Machine-learning estimates for real and hypothetical materials (not first-principles results):

Compound	Theory	Remark	Energy of formation per atom [eV per atom]
amorphous Si80Ti20 oxide	ML-DFT (r2SCAN)	a learned potential made the glass	-2.94